Surrogate-model predictions for real and hypothetical materials (not simulated directly)

Au (001)/BaO-terminated BaTiO3 (001) (cubic perovskite structure) interface
functional: ML-r²SCAN+rVV10
remark: this method failed a lab check
separation work: 0.7 J/m^2

Al3Sc (111)/Sc2Si2O7 (110) (thortveitite structure) interface
functional: ML-r²SCAN+rVV10
remark: this method failed a lab check
separation work: 0.8 J/m^2

CuAu (101)/MoSi2 (110) (molybdenum disilicide structure) interface
functional: ML-r²SCAN+rVV10
remark: this method failed a lab check
separation work: 2.7 J/m^2

CoAl (110)/Pb-terminated PbTiO3 (100) (tetragonal perovskite structure) interface
functional: ML-r²SCAN+rVV10
remark: this method failed a lab check
separation work: 0.9 J/m^2

CuZn (110)/NiGe (111) (MnP structure) interface
functional: ML-r²SCAN+rVV10
remark: this method failed a lab check
separation work: 2.5 J/m^2

CuAu (101)/CaZrO3 (001) (orthorhombic perovskite structure) interface
functional: ML-r²SCAN+rVV10
remark: this method failed a lab check
separation work: 1.0 J/m^2

Y (0001)/Mo2C (110) (ζ-Fe2N structure) interface
functional: ML-r²SCAN+rVV10
remark: this method failed a lab check
separation work: 3.7 J/m^2

Zn (0001)/Ni2Si (100) (Co2Si structure) interface
functional: ML-r²SCAN+rVV10
remark: this method failed a lab check
separation work: 2.4 J/m^2

Bi (0001)/Si-terminated Mo3Si (110) (A15 structure) interface
functional: ML-r²SCAN+rVV10
remark: this method failed a lab check
separation work: 1.1 J/m^2

Ru (0001)/Ta3N5 (011) (pseudobrookite structure) interface
functional: ML-r²SCAN+rVV10
remark: this method failed a lab check
separation work: 2.2 J/m^2

Ca (001)/C-terminated WC (0001) (tungsten carbide structure) interface
functional: ML-r²SCAN+rVV10
remark: this method failed a lab check
separation work: 3.6 J/m^2

Pt(001) on Mo-ended Mo3Si(001) (A15 structure)
functional: ML-r²SCAN+rVV10
remark: this method failed a lab check
separation work: 5.0 J/m^2